Crystal & Theory & Interface energy per unit area [J m-2] \\
\hline
WSi2/β-Ga2O3(010) interface & ML-r²SCAN & 2.0 \\
TaN/Ge(110) interface & ML-r²SCAN & 0.0 \\
RhPb/4H-SiC(000-1) interface & ML-r²SCAN & 0.8 \\
NbCr2 on ZnO(0001) & ML-r²SCAN & -1.3 \\
Ta2B/AlGaAs2(001) interface & ML-r²SCAN & 1.4 \\
Er/ZnO(000-1) interface & ML-r²SCAN & -7.1 \\
HfSi2 on O-terminated diamond(110) & ML-r²SCAN & -3.4 \\
PtGe2 on Si(110), with segregated Te & ML-r²SCAN & 0.7 \\
Ta2B/4H-SiC(000-1) interface & ML-r²SCAN & 2.5 \\
Mo/GaSb(100) interface & ML-r²SCAN & 1.2 \\
La3Sn7/InGaP2(001) interface & ML-r²SCAN & -0.1 \\
ZrRu2/3C-SiC(100) interface & ML-r²SCAN & 1.4 \\